These calculated values have been blurred a little, so none is exact

[approximate HSE06] monoclinic HfO2 [P21/c], nearest-neighbor pair of Mg at a Hf site and a Ca atom occupying a Hf site (remark: the host may rearrange around Ca_Hf–Mg_Hf(0); the host may rearrange around Ca_Hf–Mg_Hf(-2)): distance of the 0/-2 level below the conduction band = 4.27 eV
[approximate HSE06] α-quartz SiO2, carbon substituting for silicon beside substitutional carbon on the silicon sublattice: Fermi-level-dependent binding energy at the valence band's top = 0.27 eV
[approximate HSE06] monoclinic ZrO2 [P21/c], complex of the Ti-on-Zr substitution and Ga substituting for Zr at nearest-neighbour separation (remark: the host may rearrange around Ga_Zr–Ti_Zr(+1)): +1/0 charge-state transition energy above the VBM = 0.48 eV
[approximate HSE06] 4H-SiC, carbon vacancy: thermodynamic charge transition level (0/-1) from the valence band = 2.3 eV
[approximate HSE06] α-Al2O3, Zr_Al-H_i complex: binding energy (positive if they attract) (Zr_Al(+1) + H_i(+1) → Zr_Al–H_i(+2)) = -0.62 eV
[approximate HSE06] bulk hexagonal BN, C_N-V_B complex (remark: C_N–v_B(+2) can rearrange into a lower defect; C_N–v_B can rearrange into a lower defect; v_B can rearrange into a lower defect): pair binding energy at total charge +2 = 7.17 eV